(101̄1)-oriented Fe₂NaP₄ surface [R3̄m] / ML-RPBE / DFT (RPBE) adsorption energy for S*: -0.65 eV